Estimates for ideal, clean interfaces

When ZrTe(10-10) on an Y$_2$MoO$_6$(010) substrate is calculated with ML-estimated r²SCAN+rVV10 (remark: this method failed a lab check: work of separation), the ideal work of separation (W$_{sep}$) is 0.93 J/m^2.